ML estimates for known or invented materials (not calculations).

| compound | space group | method | photovoltaic efficiency limit of a 0.5 μm film from direct optical transitions [%] |
|---|---|---|---|
| LiAgCdI4 | Imma | ML-r2SCAN+rVV10 shifted to the HSE06 gap | 3.4 |
| Mg3Mn2Cd15S20 | P-43m | ML-r2SCAN shifted to the HSE06 gap | 12.7 |
| boron trifluoride | Ama2 | ML-r2SCAN+rVV10 shifted to the HSE06 gap | 0.0 |
| ScSb2Te2SI9 | Pm | ML-r2SCAN+rVV10 shifted to the HSE06 gap | 20.6 |
| As2O2(SO4) | P21212 | ML-r2SCAN+rVV10 shifted to the HSE06 gap | 0.0 |
| Dy2Ta8Cd3O19 | C2/m | ML-r2SCAN shifted to the HSE06 gap | 22.1 |
| Ba4CdSi3CN8F2 | P21/c | ML-r2SCAN shifted to the HSE06 gap | 0.1 |
| Ca5ZnIn4Te5S7 | P4mm | ML-r2SCAN+rVV10 shifted to the HSE06 gap | 16.1 |
| HgCd2F6 | P-6 | ML-r2SCAN+rVV10 shifted to the HSE06 gap | 0.0 |
| Li3Zn2PaO6 | C2/m | ML-r2SCAN shifted to the HSE06 gap | 0.0 |
| SbF3 | P212121 | ML-r2SCAN shifted to the HSE06 gap | 0.0 |
| RbLa2PaO6 | C2/m | ML-r2SCAN shifted to the HSE06 gap | 0.0 |
| K2Pt(SH)6 | P-3 | ML-r2SCAN+rVV10 shifted to the HSE06 gap | 3.0 |
| SrMn2CrF8 | Cmmm | ML-r2SCAN+U shifted to the HSE06 gap | 0.0 |
| Hf6Cr5O15 | R32 | ML-r2SCAN+U shifted to the HSE06 gap | 19.3 |
| ordered Cs0.25Rb0.75H | I4/mmm | ML-r2SCAN+rVV10 shifted to the HSE06 gap | 1.5 |